{"compound": "K5Ga3Br2Cl4O4", "space_group": "P-1", "system": "K migration by the vacancy mechanism, charge: 3, path: the easiest", "method": "ML-HSE06 on a learned potential's paths", "migration barrier E_m [eV]": 0.4}
{"compound": "hexagonal Nb5Sn6", "space_group": "P63/mcm", "system": "Sn vacancy (V_Sn) diffusion, path: the easiest", "method": "ML-r²SCAN on a learned potential's paths", "migration barrier E_m [eV]": 0.8}
{"compound": "orthorhombic Ra2NiO3", "space_group": "Immm", "system": "Ra vacancy (V_Ra) diffusion, ion charge: 2, path: the easiest", "method": "ML-HSE06 on a learned potential's paths", "migration barrier E_m [eV]": 1.3}
{"compound": "Fe3Ni2Rh", "space_group": "Cmmm", "system": "Fe migration by the interstitial mechanism, path: the easiest", "method": "ML-r²SCAN on a learned potential's paths", "migration barrier E_m [eV]": 0.4}
{"compound": "Be4Se3S", "space_group": "Pmc21", "system": "Be migration by the vacancy mechanism, charge: 2, path: the easiest", "method": "ML-HSE06 on a learned potential's paths", "migration barrier E_m [eV]": 1.4}
{"compound": "SnSi23", "space_group": "P3m1", "system": "Sn migration by the vacancy mechanism, path: the easiest", "method": "ML-HSE06 on a learned potential's paths", "migration barrier E_m [eV]": 1.4}
{"compound": "GeVO4", "space_group": "P-421m", "system": "O migration by the vacancy mechanism, charge: -2, path: the easiest", "method": "ML-r²SCAN+U on a learned potential's paths", "migration barrier E_m [eV]": 0.9}
{"compound": "orthorhombic CaTbAgTe3", "space_group": "Cmcm", "system": "Ag vacancy (V_Ag) diffusion, ion charge: 1, path: the easiest", "method": "ML-HSE06 on a learned potential's paths", "migration barrier E_m [eV]": 1.1}
{"compound": "orthorhombic PbS", "space_group": "Pnma", "system": "Pb_i diffusion, ion charge: 2, path: the easiest", "method": "ML-r²SCAN+rVV10 on a learned potential's paths", "migration barrier E_m [eV]": 0.2}
{"compound": "trigonal Pt2AuZn7", "space_group": "P3m1", "system": "Pt vacancy (V_Pt) diffusion, path: the easiest", "method": "ML-r²SCAN on a learned potential's paths", "migration barrier E_m [eV]": 1.6}
{"compound": "monoclinic C8H16N4O2", "space_group": "P21/c", "system": "N vacancy (V_N) diffusion, ion charge: 2, path: the easiest", "method": "ML-r²SCAN on a learned potential's paths", "migration barrier E_m [eV]": 1.2}
{"compound": "cubic Ca3SbI3", "space_group": "I4132", "system": "I vacancy (V_I) diffusion, ion charge: -1, path: the easiest", "method": "ML-r²SCAN+rVV10 on a learned potential's paths", "migration barrier E_m [eV]": 1.1}